crystal  space group  theory  rms band velocity at the Fermi level [×10⁵ m/s]
Ba2AuGa  P-62m  ML-DFT-r2SCAN  3.29
Y3RhSe2  Immm  ML-DFT-r2SCAN  3.55
CoNi7Ge8  P-1  ML-DFT-r2SCAN  4.62
SrMnAl4  Pmma  ML-DFT-r2SCAN  4.29
CaMg4Sn2  Cmc2_1  ML-DFT-r2SCAN  4.87
Al4Co6Ru20Pt5  P-4m2  ML-DFT-r2SCAN  2.69
La5Si3  I4/mcm  ML-DFT-r2SCAN  2.23
ZrNiAuAl  P6_3mc  ML-DFT-r2SCAN  3.25
Hf9Mn6Zn2Pd  P3m1  ML-DFT-r2SCAN  1.98
Cr2Ga  P4/mmm  ML-DFT-r2SCAN  2.54
Eu2MgSi2  P4/mbm  ML-DFT-r2SCAN  2.05
Sc4PdZn2Ga  R-3m  ML-DFT-r2SCAN  4.28
Ti4NbRh3  P4/mmm  ML-DFT-r2SCAN  3.40
SrIrO3  P6_322  ML-DFT-r2SCAN  3.65
LaCoGa  C2/m  ML-DFT-r2SCAN  3.09
Mg2Ag2Cu3  C2/m  ML-DFT-r2SCAN  10.8
Y2Hf14Ti2Ir5  P4/mmm  ML-DFT-r2SCAN  2.22
HfAuAl  Cmcm  ML-DFT-r2SCAN  5.12
Sc15Ti5MnRh  Pm  ML-DFT-r2SCAN  1.26
Mn10Co7Os  Cmc2_1  ML-DFT-r2SCAN  1.80
HfTeS  P3m1  ML-r²SCAN+rVV10  2.17
CrNi7Ga8  P-1  ML-DFT-r2SCAN  3.57
ZrFeP2Pt10  Immm  ML-DFT-r2SCAN  3.61
ZrZnGaAl  Pmmm  ML-DFT-r2SCAN  9.3